Machine-learning estimates, not calculations

| Crystal | Method | Remark | Result |
|---|---|---|---|
| orthorhombic Pt2Ge3(100)/hexagonal Sc2O2S(0001) interface | ML-r2SCAN+rVV10 | this method failed a lab check: work of separation | work per unit area to separate the interface into two free surfaces 0.9 J m-2 |
| Pm-3m TiRu(100) on P63/mmc Tm(0001) | ML-r2SCAN+rVV10 | - | work per unit area to separate the interface into two free surfaces 4.3 J m-2 |
| Pm-3m MgAu(100) on Pm-3m UO3(100) | ML-r2SCAN+rVV10 | this method failed a lab check: work of separation | work per unit area to separate the interface into two free surfaces 2.4 J m-2 |
| cubic Mo(100)/cubic MgAg(100) interface | ML-r2SCAN+rVV10 | - | work per unit area to separate the interface into two free surfaces 3.6 J m-2 |
| hexagonal Ti(10-11)/hexagonal MoN(11-20) interface | ML-r2SCAN+rVV10 | - | work per unit area to separate the interface into two free surfaces 5.3 J m-2 |
| orthorhombic PtSi(011)/cubic Rh(100) interface | ML-r2SCAN+rVV10 | - | work per unit area to separate the interface into two free surfaces 4.2 J m-2 |
| monoclinic LaTaO4(001)/rhombohedral KErTe2(10-14) interface | ML-r2SCAN+rVV10 | - | work per unit area to separate the interface into two free surfaces 0.7 J m-2 |
| interface between RuAl(110) and olivine-structured BeAl2O4(101) | ML-r2SCAN+rVV10 | this method failed a lab check: a work of adhesion's change between two substrates | reversible work per unit area to separate the interface into two free surfaces 1.5 J m-2 |
| Pt(001) on LiYF4(101) (scheelite structure) | ML-r2SCAN+rVV10 | this method failed a lab check: a work of adhesion's change between two substrates | reversible work per unit area to separate the interface into two free surfaces 0.5 J m-2 |
| tetragonal NbTe4(100)/rhombohedral Ba2NF(01-12) interface | ML-r2SCAN+rVV10 | this method failed a lab check: work of separation | work per unit area to separate the interface into two free surfaces 0.6 J m-2 |
| tetragonal PtS(101)/cubic Sc4C3(110) interface | ML-r2SCAN+rVV10 | - | work per unit area to separate the interface into two free surfaces 2.8 J m-2 |
| hexagonal Ni3N(10-11)/cubic Na3OCl(100) interface | ML-r2SCAN+rVV10 | this method failed a lab check: work of separation | work per unit area to separate the interface into two free surfaces 1.7 J m-2 |
| trigonal Ag2F(01-11)/tetragonal Nb3Si2(111) interface | ML-r2SCAN+rVV10 | - | work per unit area to separate the interface into two free surfaces 2.6 J m-2 |
| P6/mmm ThNi2(10-10) on Ibam V6Si5(011) | ML-r2SCAN+rVV10 | - | work per unit area to separate the interface into two free surfaces 4.4 J m-2 |
| Zr(0001) on Nb-ended NbB2(0001) (aluminium diboride structure) | ML-r2SCAN+rVV10 | this method has passed no lab check, and failed one on pairs that react | reversible work per unit area to separate the interface into two free surfaces 4.6 J m-2 |
| interface between La(001) and SiO2(101) (α-cristobalite type) | ML-r2SCAN+rVV10 | this method failed a lab check: a work of adhesion's change between two substrates | reversible work per unit area to separate the interface into two free surfaces 0.3 J m-2 |
| cubic ScRh3(111)/hexagonal MoSe2(0001) interface | ML-r2SCAN+rVV10 | this method failed a lab check: work of separation | work per unit area to separate the interface into two free surfaces 1.8 J m-2 |
| orthorhombic YF3(010)/tetragonal PdS(100) interface | ML-r2SCAN+rVV10 | - | work per unit area to separate the interface into two free surfaces 0.3 J m-2 |
| interface between Ni(111) and shcherbinaite-structured V2O5(001) | ML-r2SCAN+rVV10 | this method failed a lab check: a work of adhesion's change between two substrates | reversible work per unit area to separate the interface into two free surfaces 1.3 J m-2 |
| cubic K2O(111)/trigonal Ag2BaS2(10-11) interface | ML-r2SCAN+rVV10 | - | work per unit area to separate the interface into two free surfaces 0.6 J m-2 |
| P6/mmm MgB2(0001) on I4/mmm SrGa4(103) | ML-r2SCAN+rVV10 | - | work per unit area to separate the interface into two free surfaces 2.6 J m-2 |
| tetragonal Cs2HgO2(110)/rhombohedral CaSnF6(01-12) interface | ML-r2SCAN+rVV10 | - | work per unit area to separate the interface into two free surfaces 0.6 J m-2 |
| hexagonal TaGe2(10-11)/tetragonal NbGa3(112) interface | ML-r2SCAN+rVV10 | - | work per unit area to separate the interface into two free surfaces 2.5 J m-2 |
| cubic TiIr3(110)/cubic MgAg(110) interface | ML-r2SCAN+rVV10 | - | work per unit area to separate the interface into two free surfaces 3.6 J m-2 |
| rhombohedral LaCuO3(01-12)/hexagonal Pt2Si3(10-10) interface | ML-r2SCAN+rVV10 | - | work per unit area to separate the interface into two free surfaces 4.4 J m-2 |
| tetragonal NbAs(001)/cubic SrF2(110) interface | ML-r2SCAN+rVV10 | this method failed a lab check: work of separation | work per unit area to separate the interface into two free surfaces 0.8 J m-2 |
| cubic BaF2(110)/tetragonal MgH2(110) interface | ML-r2SCAN+rVV10 | - | work per unit area to separate the interface into two free surfaces 0.7 J m-2 |
| hexagonal Ti2GaN(0001)/hexagonal Ti(0001) interface | ML-r2SCAN+rVV10 | - | work per unit area to separate the interface into two free surfaces 5 J m-2 |
| Im-3m Cr(110) on Pm-3m ErMg(110) | ML-r2SCAN+rVV10 | - | work per unit area to separate the interface into two free surfaces 2.8 J m-2 |
| Fm-3m GeTe(100) on Fm-3m BaO(100) | ML-r2SCAN+rVV10 | - | work per unit area to separate the interface into two free surfaces 0.6 J m-2 |
| orthorhombic V3B4(112)/tetragonal Zr2Ni(211) interface | ML-r2SCAN+rVV10 | - | work per unit area to separate the interface into two free surfaces 4.4 J m-2 |
| cubic ThGe(100)/cubic Na(110) interface | ML-r2SCAN+rVV10 | - | work per unit area to separate the interface into two free surfaces 0.8 J m-2 |